Estimates for ideal, clean interfaces

Im-3m Cr(111) on Fd-3m C(111)
functional: ML-r2SCAN+rVV10
remark: this method failed a lab check: work of separation
work of separation: 4.99 J/m²

Ni (001)/Na₂O (110) stack
functional: ML-r2SCAN+rVV10
remark: this method failed a lab check: a work of adhesion's change between two substrates
work of separation: 1.41 J/m²

Pm3̄n Nb₃Ge (110)/P6₃/mmc PdTe (101̄0)
functional: ML-r2SCAN+rVV10
work of separation: 3.36 J/m²

Fm3̄m PaN (100)/Fm3̄m Cu (100)
functional: ML-r2SCAN+rVV10
work of separation: 2.34 J/m²

Pnma PdGe (111)/P4/mbm Ta₃B₂ (111)
functional: ML-r2SCAN+rVV10
work of separation: 3.73 J/m²

Cmcm Fe₃Al₂Si₄ (010)/Fm3̄m PbS (110)
functional: ML-r2SCAN+rVV10
remark: this method failed a lab check: work of separation
work of separation: 1.53 J/m²

P4̄3m Cu₃VSe₄ (110)/Aem2 Bi₂TeO₅ (100)
functional: ML-r2SCAN+rVV10
work of separation: 0.51 J/m²

P63/mmc Co(10-10) on Fm-3m Al(100)
functional: ML-r2SCAN+rVV10
work of separation: 3.67 J/m²

Fm3̄m Pd (100)/P4/nmm ZrSiS (001)
functional: ML-r2SCAN+rVV10
work of separation: 2.14 J/m²

Fm3̄m Th (111)/Pm3̄m MgPd (110)
functional: ML-r2SCAN+rVV10
work of separation: 2.41 J/m²

Fm-3m Ag(110) on P42/mnm MgF2(100)
functional: ML-r2SCAN+rVV10
remark: this method failed a lab check: work of separation
work of separation: 0.35 J/m²

P6₃/mmc Be (0001)/Pm3̄m TiIr₃ (100)
functional: ML-r2SCAN+rVV10
work of separation: 5.22 J/m²

P6222 NbSi2(10-10) on P6/mmm ScB2(10-11)
functional: ML-r2SCAN+rVV10
work of separation: 2.81 J/m²

I4₁/amd YSi₂ (001)/Fd3̄m LaRh₂ (100)
functional: ML-r2SCAN+rVV10
work of separation: 4 J/m²

P-6m2 TaN(10-10) on P4/nmm BaHI(001)
functional: ML-r2SCAN+rVV10
remark: this method failed a lab check: work of separation
work of separation: 0.25 J/m²

I4/m Nb₅Te₄ (100)/Fm3̄m Cu (110)
functional: ML-r2SCAN+rVV10
work of separation: 0.82 J/m²

P4₂/mnm Ti₂N (111)/I4₁/amd Mg₂NF (101)
functional: ML-r2SCAN+rVV10
remark: this method failed a lab check: work of separation
work of separation: 1.4 J/m²

P4/mcc NbTe₄ (100)/Fm3̄m LaP (100)
functional: ML-r2SCAN+rVV10
remark: this method failed a lab check: work of separation
work of separation: 0.68 J/m²

P6₃/mmc Ti₂InN (0001)/Fm3̄m K₂Te (111)
functional: ML-r2SCAN+rVV10
remark: this method failed a lab check: work of separation
work of separation: 0.67 J/m²

Pnma TiSi (001)/Pmn2₁ WTe₂ (001)
functional: ML-r2SCAN+rVV10
work of separation: 0.9 J/m²

P2/c NiWO4(120) on R-3m Al4C3(0001)
functional: ML-r2SCAN+rVV10
work of separation: 1.21 J/m²

I4̄2d CuBSe₂ (101)/Fm3̄m BaSe (100)
functional: ML-r2SCAN+rVV10
work of separation: 0.83 J/m²

Pnma NiSi (111)/Imm2 Cu₂GeTe₃ (010)
functional: ML-r2SCAN+rVV10
work of separation: 1.7 J/m²

Pm3̄m Ba₃SnO (110)/Im3̄m V (110)
functional: ML-r2SCAN+rVV10
work of separation: 1.04 J/m²

Pnma YAlO₃ (100)/I4̄2d CuBS₂ (101)
functional: ML-r2SCAN+rVV10
work of separation: 1.24 J/m²

Pm3̄m FeNi₃ (100)/Pm3̄m TbZn (100)
functional: ML-r2SCAN+rVV10
work of separation: 4.35 J/m²

Pm-3m TiRu(110) on F-43m YPtSb(100)
functional: ML-r2SCAN+rVV10
remark: this method failed a lab check: work of separation
work of separation: 2.44 J/m²

Fm3̄m TaC (100)/P3₁21 IrGe₄ (101̄1)
functional: ML-r2SCAN+rVV10
work of separation: 1.87 J/m²

P6₃/mmc PtSb (101̄0)/P2₁/c NdS₂ (010)
functional: ML-r2SCAN+rVV10
remark: this method failed a lab check: work of separation
work of separation: 0.67 J/m²

P3̄m1 ZrTe₂ (0001)/P2/c ZnWO₄ (010)
functional: ML-r2SCAN+rVV10
remark: this method failed a lab check: work of separation
work of separation: 0.32 J/m²

Cmcm Y₃Ge₄ (001)/P6̄m2 TaN (112̄0)
functional: ML-r2SCAN+rVV10
work of separation: 2.83 J/m²

F4̄3m CdTe (110)/Cmce KO (110)
functional: ML-r2SCAN+rVV10
work of separation: 0.83 J/m²